Estimates for ideal, clean interfaces

Task: estimate the ML-r2SCAN+rVV10 result for LaRh(111) on top of Nb(100).
Answer: work of separation 3.12 J/m2

Q: What does ML-r2SCAN+rVV10 give for Pt₃Si(111̄) on top of rhombohedral LaAlO₃(0001) (remark: this method failed a lab check: work of separation)?
A: The work of separation is 1.33 J/m2.

Task: estimate the ML-r2SCAN+rVV10 result for C2/m NbSb2(20-1) on P-62m NaO(10-10) (remark: this method failed a lab check: work of separation).
Answer: work of separation 0.99 J/m2

Task: estimate the ML-r2SCAN+rVV10 result for PdAs₂(110) on top of SiO₂(100) [P4₁2₁2] (remark: this method failed a lab check: work of separation).
Answer: work of separation 1.45 J/m2

Task: estimate the ML-r2SCAN+rVV10 result for Zr₅Te₆(101̄1) on top of Pt(100).
Answer: work of separation 2.99 J/m2

Q: What does ML-r2SCAN+rVV10 give for Fm-3m VN(100) on Fm-3m PbS(110) (remark: this method failed a lab check: work of separation)?
A: The work of separation is 0.88 J/m2.

Q: What does ML-r2SCAN+rVV10 give for the interface between Tl(0001) and tetragonal zirconia-type HfO₂(101) (remark: this method failed a lab check: a work of adhesion's change between two substrates)?
A: The work of separation is 0.52 J/m2.

Q: What does ML-r2SCAN+rVV10 give for Cmcm BaPd(010) on Fm-3m CsH(110) (remark: this method failed a lab check: work of separation)?
A: The work of separation is 0.4 J/m2.

Q: What does ML-r2SCAN+rVV10 give for Cmcm Pd3Te2(010) on I4/mmm Ca2ZnN2(001) (remark: this method failed a lab check: work of separation)?
A: The work of separation is 1.23 J/m2.

Task: estimate the ML-r2SCAN+rVV10 result for AgGaSe₂(103) on top of LaOF(100).
Answer: work of separation 0.58 J/m2

Task: estimate the ML-r2SCAN+rVV10 result for P63/mmc Dy(10-10) on R-3m RbLaO2(10-14) (remark: this method failed a lab check: work of separation).
Answer: work of separation 0.96 J/m2

Task: estimate the ML-r2SCAN+rVV10 result for HfO₂(010) [Pbca] on top of GaP(110).
Answer: work of separation 1.39 J/m2

Task: estimate the ML-r2SCAN+rVV10 result for the interface between Zn(0001) and Bi₂O₃(1̄01) (remark: this method failed a lab check: a work of adhesion's change between two substrates).
Answer: work of separation 0.66 J/m2

Task: estimate the ML-r2SCAN+rVV10 result for Ti(0001) on top of MoP₂(010).
Answer: work of separation 4.61 J/m2

Q: What does ML-r2SCAN+rVV10 give for Nd₂O₂S(0001) on top of RbBr(100)?
A: The work of separation is 0.37 J/m2.

Task: estimate the ML-r2SCAN+rVV10 result for Ru₇B₃(0001) on top of Cr₅B₃(112).
Answer: work of separation 5.84 J/m2

Q: What does ML-r2SCAN+rVV10 give for NbSe₂(0001) on top of ZrSiS(001)?
A: The work of separation is 0.34 J/m2.

Q: What does ML-r2SCAN+rVV10 give for V₃Ge(100) on top of LuPd(100)?
A: The work of separation is 3.48 J/m2.

Q: What does ML-r2SCAN+rVV10 give for Cu₂S(101) on top of Gd₃BiO₃(100)?
A: The work of separation is 1.14 J/m2.

Task: estimate the ML-r2SCAN+rVV10 result for Pm-3m Ba3SnO(111) on P-3m1 ZrTe2(0001).
Answer: work of separation 1.29 J/m2

Task: estimate the ML-r2SCAN+rVV10 result for CuZn(110) on Bi2O3(−101) (bismite structure) (remark: this method failed a lab check: a work of adhesion's change between two substrates).
Answer: work of separation 0.82 J/m2

Task: estimate the ML-r2SCAN+rVV10 result for the interface between Sc(0001) and MgSiN₂(100) (remark: this method failed its lab check).
Answer: work of separation 2.81 J/m2

Q: What does ML-r2SCAN+rVV10 give for ScSb(100) on top of CaO₂(001) (remark: this method failed a lab check: work of separation)?
A: The work of separation is 1.53 J/m2.

Task: estimate the ML-r2SCAN+rVV10 result for Pa(110) on top of LaCu₂(101̄1).
Answer: work of separation 2.67 J/m2

Q: What does ML-r2SCAN+rVV10 give for Sr₃SiO(010) on top of Si₂N₂O(110)?
A: The work of separation is 2.79 J/m2.

Task: estimate the ML-r2SCAN+rVV10 result for Im-3m W(100) on P42/mnm FeF2(001) (remark: this method failed a lab check: work of separation).
Answer: work of separation 2.58 J/m2

Task: estimate the ML-r2SCAN+rVV10 result for Pnma YCrO3(100) on Fd-3m Ca2Nb2O7(110).
Answer: work of separation 1.2 J/m2

Q: What does ML-r2SCAN+rVV10 give for Fm-3m VN(100) on Pnma ThSe2(100) (remark: this method failed a lab check: work of separation)?
A: The work of separation is 0.67 J/m2.

Q: What does ML-r2SCAN+rVV10 give for I41/amd Sn(101) on I-42d CuGaSe2(103) (remark: this method failed a lab check: work of separation)?
A: The work of separation is 0.95 J/m2.

Task: estimate the ML-r2SCAN+rVV10 result for the interface between Y(0001) and ReB₂(101̄0) (remark: this method has passed no lab check, and failed one on pairs that react).
Answer: work of separation 4.01 J/m2

Q: What does ML-r2SCAN+rVV10 give for Fm-3m SrF2(110) on Fddd Sc2Te3(001)?
A: The work of separation is 0.68 J/m2.

Task: estimate the ML-r2SCAN+rVV10 result for I-43d Cu15Si4(100) on F-43m BAs(100) (remark: this method failed a lab check: work of separation).
Answer: work of separation 2.1 J/m2